{"compound": "SnZnCuAgTeO₃", "space_group": "#1", "method": "ML-r2SCAN meta-GGA", "G-modulus [GPa]": 19.2}